Estimates from a network trained on simulations for materials that may not exist:

[ML-DFT (r2SCAN)] Sr2Nb2O5N [P4/mmm], (110) surface: electron work function = 2.93 eV
[an ML model of a dielectric-dependent hybrid+SOC] BiAl₀.₇₅Lu₀.₂₅O₃/Sr₀.₅Pb₀.₅Zr₀.₅Hf₀.₅O₃, coherently strained to (001)-oriented NdGaO₃ (remark: this method failed a lab check): band offset VBM(first layer) − VBM(second layer) = -0.38 eV
[ML-hybrid DFT (HSE06)] Al5BiP4 [I-4], interstitial Bi (remark: further charges may be stable): (0/+) thermodynamic transition level above the valence band edge = 1.10 eV
[ML-DFT (r2SCAN)] MoB on SiGe(001): interface energy E_int = 1.73 J m⁻²
[ML-r2SCAN+rVV10] In₀.₄₂Si₀.₄₁Y₀.₁₇O₁.₇₁ glass (remark: a learned potential made the glass): formation energy E_f = -2.65 eV/atom
[ML-DFT (r2SCAN)] Hf₀.₆₉Y₀.₁₈La₀.₁₃O₁.₈₅ glass (remark: a learned potential made the glass): low-frequency dielectric constant = 20.0
[ML-r2SCAN+rVV10] monolayer SnSe2 on Sb(0001): rigid work of separation = 0.30 J m⁻²
[ML-r2SCAN+rVV10] Ti₀.₄₈Y₀.₃₂Hf₀.₂O₁.₈₄ glass (remark: a learned potential made the glass): Young's modulus E = 127 GPa
[ML-hybrid DFT (HSE06)] rhombohedral magnesium tungsten oxide Mg₃WO₆ [R3̄, rhombohedral], Al-on-Mg substitution (remark: further charges may be stable): (0/+) thermodynamic transition level above the valence band edge = 3.86 eV
[ML-DFT (r2SCAN)] tetragonal intermetallic IrMg₈ (301) [I4/mmm, tetragonal]: electron work function = 3.81 eV
[ML-DFT (r2SCAN)] tellurium yttrium oxynitride glass (Y/(Te+Y) = 0.3, N/(N+O) = 0.08) (remark: a learned potential made the glass): energy of formation = -1.93 eV/atom
[ML-DFT (r2SCAN)] silicon tantalum oxynitride glass (Ta/(Si+Ta) = 0.06, N/(N+O) = 0.25) (remark: a learned potential made the glass): energy of formation = -2.35 eV/atom
[ML-r2SCAN+rVV10] monoclinic strontium lanthanum hafnium arsenide SrLa₂HfAs₄ [P2/m, monoclinic]: estimated band gap = 0.00 eV
[ML-DFT (r2SCAN)] monoclinic LaHfMnFe₂N₅ [C2/m, monoclinic]: estimated band gap = 0.05 eV
[ML-hybrid DFT (HSE06)] tetragonal intermetallic Cu₂NiAl [P4/mmm, tetragonal]: estimated band gap = 0.00 eV
[ML-DFT (r2SCAN)] orthorhombic dysprosium ruthenium silicide DyRuSi [Pnma, orthorhombic], Si–Ru antisite pair, charge: 0: energy required to interchange two atoms on nearby lattice sites = 1.98 eV
[an ML model of the study of a defect (r2SCAN+rVV10, against HSE06's band edges, with one trapped carrier's self-interaction removed)] tetragonal cadmium tin sulfide Cd₃SnS₄ [I4̄2m, tetragonal], H interstitial defect (remark: further charges may be stable): E_form (mid-gap Fermi level, growth conditions favoring the defect) = 1.36 eV
[ML-DFT (r2SCAN)] SiO₂/HfO₂ (amorphous, oxide dipole layer with Y/Eu = 50/50) (remark: a learned potential made the glass; this method failed a lab check; the HfO2 is largely crystalline): ΔVth = -0.411 V
[ML-DFT (r2SCAN)] tetragonal KNdW₂O₈ (potassium neodymium tungstate) [I4̄, tetragonal], (001) face, from the bulk band edges (remark: 4f levels left out): E_vac − E_VBM = 7.60 eV
[ML-r2SCAN+rVV10] Pbcn CaNb2O6(110) on Pm-3m LaMg(100), fit 3 (remark: this method failed a lab check): ideal work of separation = 2.20 J m⁻²
[ML-DFT (r2SCAN)] tetragonal intermetallic Ba₄YZn₅ [P4/mmm, tetragonal]: shear modulus G = 17.9 GPa
[ML-r2SCAN+rVV10] film of CoAl(110) on orthorhombic perovskite-type SrHfO₃(001) (remark: this method failed a lab check): ideal work of separation = 1.53 J m⁻²
[ML-DFT (r2SCAN)] Ag with I in solid solution (500 K): segregation free energy at grain boundaries (ΔF_seg) = -0.66 eV
[ML-r2SCAN+rVV10 with HSE06 band edges] Ag(100)–1L WS₂ interface (remark: this method failed a lab check): n-type SBH = 0.49 eV
[ML-DFT (r2SCAN)] rhombohedral ordered In₁.₅Ga₀.₅O₃ [R3̄, rhombohedral], at a temperature of 300 K: isotopically pure lattice thermal conductivity = 11.7 W/mK
[ML-HSE06 on a learned potential's paths] orthorhombic Zn(VF₆)F [Imma, orthorhombic], Zn vacancy diffusion, ion charge: 2, path: the easiest: migration barrier Em = 0.99 eV
[ML-r2SCAN+rVV10 with HSE06 band edges] film of orthorhombic YBO₃(100) on orthorhombic LaYO₃(001): band offset VBM(film) − VBM(substrate) = -0.84 eV
[ML-hybrid DFT (HSE06)] Ga2AlO4 [Cm]: estimated band gap = 3.64 eV
[ML-r2SCAN+rVV10] monoclinic Nb₂Se₃(101̄)/hexagonal TaSi₂(101̄1) interface (remark: this method failed a lab check): ideal work of separation = 0.96 J m⁻²
[ML-DFT (r2SCAN)] silicon titanium tantalum oxynitride glass (Ti/(Si+Ti+Ta) = 0.07, Ta/(Si+Ti+Ta) = 0.04, N/(N+O) = 0.18) (remark: a learned potential made the glass): energy of formation = -2.52 eV/atom
[ML-HSE06+SOC] Mg₀.₃₁₂₅Zn₀.₆₈₇₅O/GaN, coherently strained to (0001)-oriented ZnO (remark: this method failed a lab check): band offset CBM(second layer) − CBM(first layer) = -0.14 eV
[ML-r2SCAN+rVV10] Zr₀.₇₃Ga₀.₂₁Ti₀.₀₆O₁.₉ glass (remark: a learned potential made the glass): formation energy E_f = -3.35 eV/atom